Machine-learning estimates, not calculations

{"compound": "film of hexagonal BaAgP(10-10) on tetragonal HgCdTe2(001) [zincblende (100)]", "method": "surrogate r2SCAN+rVV10", "ideal work of separation (W_sep) [J/m2]": 0.67}
{"compound": "film of C49 zirconium disilicide (021) on orthorhombic dicalcium stannide (100)", "method": "surrogate r2SCAN+rVV10", "remark": "this method failed a lab check: work of separation", "ideal work of separation (W_sep) [J/m2]": 1.19}
{"compound": "film of hexagonal LaZn5(10-10) on triclinic Nb2Se9(001)", "method": "surrogate r2SCAN+rVV10", "remark": "this method failed a lab check: work of separation", "ideal work of separation (W_sep) [J/m2]": 2.26}
{"compound": "Im-3m V(110) on P6222 TaGe2(10-11)", "method": "surrogate r2SCAN+rVV10", "ideal work of separation (W_sep) [J/m2]": 3.94}
{"compound": "film of cubic V3Ge(110) on tin selenide (100) [Pnma]", "method": "surrogate r2SCAN+rVV10", "remark": "this method failed a lab check: work of separation", "ideal work of separation (W_sep) [J/m2]": 2.48}
{"compound": "film of orthorhombic Pd7Se4(110) on hexagonal lithium peroxide (0001)", "method": "surrogate r2SCAN+rVV10", "remark": "this method failed a lab check: work of separation", "ideal work of separation (W_sep) [J/m2]": 1.08}
{"compound": "film of tetragonal tantalum dioxide (100) on cubic rubidium germanium iodide (110)", "method": "surrogate r2SCAN+rVV10", "remark": "this method failed a lab check: work of separation", "ideal work of separation (W_sep) [J/m2]": 0.39}
{"compound": "Ibam Ti6Ge5(011) on P-3m1 TiTe2(0001)", "method": "surrogate r2SCAN+rVV10", "ideal work of separation (W_sep) [J/m2]": 1.5}
{"compound": "film of tetragonal titanium aluminide (001) on tetragonal lanthanum copper oxysulfide (102)", "method": "surrogate r2SCAN+rVV10", "remark": "this method failed a lab check: work of separation", "ideal work of separation (W_sep) [J/m2]": 2.45}
{"compound": "film of rock-salt thorium monophosphide (100) on cubic potassium hexafluorosilicate (111)", "method": "surrogate r2SCAN+rVV10", "remark": "this method failed a lab check: work of separation", "ideal work of separation (W_sep) [J/m2]": 0.31}
{"compound": "interface between rhenium(0001) and N-terminated antiperovskite-structured Ti3AlN(111)", "method": "surrogate r2SCAN+rVV10", "remark": "this method has passed no lab check, and failed one on pairs that react", "separation work [J/m2]": 4.38}
{"compound": "film of fcc copper(110) on tetragonal Rb2CaH4(001)", "method": "surrogate r2SCAN+rVV10", "remark": "this method failed a lab check: work of separation", "ideal work of separation (W_sep) [J/m2]": 0.82}
{"compound": "film of CsCl-type thorium monotelluride (110) on orthorhombic silver metagermanate (001)", "method": "surrogate r2SCAN+rVV10", "remark": "this method failed a lab check: work of separation", "ideal work of separation (W_sep) [J/m2]": 2.5}
{"compound": "Fm-3m Ag(110) on P63/mmc MoTe2(0001)", "method": "surrogate r2SCAN+rVV10", "remark": "this method failed a lab check: work of separation", "ideal work of separation (W_sep) [J/m2]": 0.85}
{"compound": "film of tetragonal tantalum arsenide (103) on A15 Nb3Te(110)", "method": "surrogate r2SCAN+rVV10", "ideal work of separation (W_sep) [J/m2]": 3.54}
{"compound": "P4/mbm RbAlF4(100) on 6H SiC(0001)B", "method": "surrogate r2SCAN+rVV10", "ideal work of separation (W_sep) [J/m2]": 1.09}
{"compound": "interface between bismuth(0001) and orthorhombic perovskite-structured lanthanum indate (001)", "method": "surrogate r2SCAN+rVV10", "remark": "this method failed a lab check: a work of adhesion's change between two substrates", "separation work [J/m2]": 0.48}
{"compound": "C2/m NbAs2(001) on Cmcm TaB(111)", "method": "surrogate r2SCAN+rVV10", "ideal work of separation (W_sep) [J/m2]": 3.88}
{"compound": "film of tetragonal zirconium dihydride (101) on oP10-CrB4(100)", "method": "surrogate r2SCAN+rVV10", "ideal work of separation (W_sep) [J/m2]": 4.21}
{"compound": "film of hexagonal ruthenium(10-11) on monoclinic titanium trisulfide (001)", "method": "surrogate r2SCAN+rVV10", "remark": "this method failed a lab check: work of separation", "ideal work of separation (W_sep) [J/m2]": 2.52}
{"compound": "film of α-Pa(101) on sulvanite-type copper tantalum telluride (110)", "method": "surrogate r2SCAN+rVV10", "remark": "this method failed a lab check: work of separation", "ideal work of separation (W_sep) [J/m2]": 1.86}
{"compound": "film of fcc platinum(100) on tetragonal rubidium azide (001)", "method": "surrogate r2SCAN+rVV10", "remark": "this method failed a lab check: work of separation", "ideal work of separation (W_sep) [J/m2]": 1.12}
{"compound": "film of bcc tantalum(111) on hexagonal potassium bismuthide (10-10)", "method": "surrogate r2SCAN+rVV10", "remark": "this method failed a lab check: work of separation", "ideal work of separation (W_sep) [J/m2]": 0.98}
{"compound": "film of hcp osmium(0001) on hexagonal niobium disilicide (10-10)", "method": "surrogate r2SCAN+rVV10", "ideal work of separation (W_sep) [J/m2]": 4.4}
{"compound": "film of fcc aluminum(110) on hexagonal manganese telluride (10-12)", "method": "surrogate r2SCAN+rVV10", "remark": "this method failed a lab check: work of separation", "ideal work of separation (W_sep) [J/m2]": 0.81}
{"compound": "film of orthorhombic BaAg2(011) on delafossite PtCoO2(01-12)", "method": "surrogate r2SCAN+rVV10", "ideal work of separation (W_sep) [J/m2]": 1.63}
{"compound": "film of bcc lithium(111) on hexagonal tungsten disulfide (0001)", "method": "surrogate r2SCAN+rVV10", "remark": "this method failed a lab check: work of separation", "ideal work of separation (W_sep) [J/m2]": 1.09}
{"compound": "film of fcc cobalt(110) on orthorhombic ruthenium diboride (110)", "method": "surrogate r2SCAN+rVV10", "ideal work of separation (W_sep) [J/m2]": 3.89}
{"compound": "film of rhombohedral PtTe(0001) on orthorhombic germanium selenide (100)", "method": "surrogate r2SCAN+rVV10", "remark": "this method failed a lab check: work of separation", "ideal work of separation (W_sep) [J/m2]": 0.42}
{"compound": "film of body-centered tetragonal indium(110) on rhombohedral RbLaO2(10-14)", "method": "surrogate r2SCAN+rVV10", "remark": "this method failed a lab check: work of separation", "ideal work of separation (W_sep) [J/m2]": 0.63}
{"compound": "film of tetragonal Nb3Si2(100) on titanium disilicide (010) [Fddd]", "method": "surrogate r2SCAN+rVV10", "ideal work of separation (W_sep) [J/m2]": 3.57}
{"compound": "film of rhombohedral RbNdS2(10-14) on rhombohedral rubidium iodate (11-20)", "method": "surrogate r2SCAN+rVV10", "ideal work of separation (W_sep) [J/m2]": 0.5}